None of the values below was calculated or measured; each is a machine-learned estimate of what the named method would yield. Some random noise has been added.

This section concerns the Be_Ge substitutional defect immediately neighbouring the Be_Si substitutional defect in SiGe, ordered as zinc blende (the real alloy is random), whose pair binding energy (neutral charge states, negative if unbound) in ML-HSE06 is 0.52 eV.
Estimated overall cluster binding energy (all species neutral, positive when more stable than the fully separated parts) for the As2SV cluster in Si (Fd-3m) (ML-HSE06): about 6.01 eV.
In the ML-HSE06 description of C at a site normally held by Ge directly beside the W-on-Ge substitution in Ge (Fd-3m), the pair stabilization energy (energy saved by combining two neutral defects into a neutral complex) is about 1.3 eV.
If ML-HSE06 is used for the B_Si substitutional defect directly beside the Fe-on-Ge substitution in SiGe, ordered as zinc blende (the real alloy is random), the resulting binding energy (neutral pair relative to its separate neutral parts, positive if bound) is 0.5 eV.
We consider substitutional Cr on the Si site and a single Fe interstitial side by side in silicon, for which the ML-HSE06 neutral-pair binding energy (positive when the pair is more stable than its separate neutral parts) is 2.1 eV.
For a system consisting of a monovacancy with one Sn and three Be substituted in its first shell in Ge (Fd-3m) (remark: all defects neutral), the ML-HSE06 total vacancy-dopant binding energy is 2.8 eV.
Density functional theory with ML-HSE06 puts the defect-pair binding energy for the La-on-Si substitution paired with one Br atom in place of a host Si atom at nearest-neighbour distance in Si (remark: all defects neutral) at 3.6 eV.
Estimated binding energy (cost of moving the two defects far apart, all species neutral) for SiGe (F-43m) with Ru at a site normally held by Ge sitting right next to an interstitial O atom (ML-HSE06): 0.32 eV.
The value we adopt for the ML-HSE06 pairwise binding energy of SiGe, ordered as zinc blende (the real alloy is random) with an extra vanadium atom between lattice sites sitting right next to the P_Si substitutional defect (remark: all defects neutral) is about 0.80 eV.
In the ML-HSE06 description of vanadium at an interstitial site and Mg at a site normally held by Ge on neighbouring sites in SiGe (F-43m), the neutral complex binding energy is 2.1 eV.
Checked the ML-HSE06 interstitial trapping energy for the defect in Si made by adding one O atom in an interstitial position to the B3V complex (remark: all defects neutral) and got about 2.11 eV.
[ML-HSE06] The binding energy of the added interstitial for the defect in germanium made by adding an interstitial Pd atom to the MgV cluster (remark: all defects neutral) is about 2.36 eV.
We consider the nearest-neighbour pair of the Sn-on-Si substitution and Nb occupying one Si site in SiGe (F-43m), for which the ML-HSE06 pair binding strength (energy by which the neutral pair lies below its separate neutral constituents) is about -0.1 eV.
For the interstitial detachment energy (cost of moving the added interstitial far from the cluster, all species neutral) for the B interstitial added to the Mg3V complex in germanium, the ML-HSE06 value is about 2.7 eV.
For interstitial Al added to a complex of one vacancy and one Te on adjoining lattice sites in Si (Fd-3m), ML-HSE06 gives the incremental binding energy (separate cluster and interstitial minus the combined complex, all neutral) as 5.10 eV.
Within the ML-HSE06 approximation, the neutral-interstitial binding energy for the Au_i defect attached to a complex of one vacancy and three Bi on adjoining lattice sites in Si takes the value 2.3 eV.
Density functional theory with ML-HSE06 puts the defect-pair binding energy (all species neutral, positive for attraction) for the nearest-neighbour configuration of B on the Ge sublattice and Bi substituting for Ge in Ge (Fd-3m) at about 1.3 eV.
In the case of the nearest-neighbour configuration of substitutional H and W occupying one Ge site in Ge, the binding energy (neutral pair relative to its separate neutral parts, positive if bound) from ML-HSE06 is 1.68 eV.
